Machine-learning estimates, not calculations

Compound, Symmetry, Case, Method, Remark, Result
β-Ga2O3, "C2/m, #12", C_O-N_O complex, surrogate hybrid DFT (HSE06), -, binding energy (positive if they attract) (C_O(+4) + N_O(0) → C_O–N_O(+4)) 1.74 eV
α-quartz SiO2, -, F_i-Na_i complex, surrogate hybrid DFT (HSE06), -, binding energy (positive if they attract) (F_i(0) + Na_i(+1) → F_i–Na_i(+1)) 0.25 eV
theta-Al2O3, -, P_Al-N_i complex, estimated hybrid DFT (HSE06), -, binding energy (positive if they attract) (Fermi level at the valence band's top) -1.98 eV
2H-WSe2, "P6_3/mmc, #194", Ag_W-Hf_W complex, ML-estimated hybrid DFT (HSE06), -, binding energy (positive if they attract) (Ag_W(0) + Hf_W(0) → Ag_W–Hf_W(0)) 0.74 eV
ZrO2, P21/c, "Ru migration by the interstitial mechanism, monoclinic, charge +3", ML-DFT (r2SCAN), -, migration barrier 3.21 eV
HfSiO4, I41/amd, In on Hf's site next to La on Hf's site, ML-hybrid DFT (HSE06), shallow levels aren't counted, transition level above valence band (+1/0) 0.16 eV
bixbyite In2O3, Ia-3, interstitial H next to interstitial Mn, ML-predicted hybrid DFT (HSE06), -, binding energy (positive if they attract) (H_i(+1) + Mn_i(0) → H_i–Mn_i(+1)) 0.26 eV
ZnO, -, Nb_Zn-Be_i complex, ML-estimated hybrid DFT (HSE06), shallow levels aren't counted, transition level above valence band (+5/+4) 0.95 eV
Si, -, Ag_Si-Na_i complex, ML-hybrid DFT (HSE06), -, binding energy (positive if they attract) (Fermi level at the conduction band's bottom) 1.14 eV
orthorhombic HfO2, "Pca2_1, #29", K_i-Mn_i complex, ML-predicted hybrid DFT (HSE06), -, binding energy (positive if they attract) (between neutral defects) 1.64 eV
MgO, -, Ge_Mg-Va_O complex, surrogate hybrid DFT (HSE06), shallow levels aren't counted, transition level below conduction band (+4/+3) 4.97 eV
diamond (C), -, Cr_i-F_i complex, ML-predicted hybrid DFT (HSE06), shallow levels aren't counted, transition level above valence band (0/-1) 4.94 eV
2H-MoS2, P63/mmc, F on S's site next to Sc on Mo's site, ML-predicted hybrid DFT (HSE06), -, binding energy (positive if they attract) (Fermi level at the conduction band's bottom) 0.99 eV
beta-Si3N4, -, Li_i-Na_i complex, ML-estimated hybrid DFT (HSE06), shallow levels aren't counted, transition level below conduction band (+2/0) 2.08 eV
ZrSiO4, I41/amd, Ge on Si's site next to Nb on Zr's site, ML-predicted hybrid DFT (HSE06), -, binding energy (positive if they attract) (Fermi level at the valence band's top) -0.04 eV
LaAlO3, R-3c, "N migration by the interstitial mechanism, rhombohedral, charge -3", ML-DFT (r2SCAN), -, migration barrier 1.71 eV
cuprite Cu2O, -, Ga_Cu-Co_i complex, surrogate hybrid DFT (HSE06), shallow levels aren't counted, transition level above valence band (+1/0) 1.45 eV
hexagonal La2O3, "P-3m1, #164", "migration of the silver interstitial, charge state 0", estimated DFT (r2SCAN), -, migration barrier 0.77 eV
ZnTe, -, "migration of the tantalum interstitial, charge state +4", estimated DFT (r2SCAN), -, migration barrier 1.73 eV
3C-SiC, "F-43m, #216", "migration of the cobalt interstitial, charge state +2", ML-DFT (r2SCAN), -, migration barrier 2.52 eV
diamond-cubic Ge, Fd-3m, F on Ge's site next to interstitial F, surrogate hybrid DFT (HSE06), shallow levels aren't counted, transition level below conduction band (+2/0) 0.27 eV
GaN, -, Cu_i-Li_i complex, surrogate hybrid DFT (HSE06), -, binding energy (positive if they attract) (Fermi level at mid-gap) -0.14 eV
GeO2, P3121, "Mo migration by the interstitial mechanism, α-quartz, charge +3", estimated DFT (r2SCAN), -, migration barrier 1.12 eV
HfZrO4, Pc, "Ga on Zr's site next to Si on Hf's site, an ordered alloy", ML-hybrid DFT (HSE06), -, binding energy (positive if they attract) (Ga_Zr(-1) + Si_Hf(+1) → Ga_Zr–Si_Hf(0)) 0.62 eV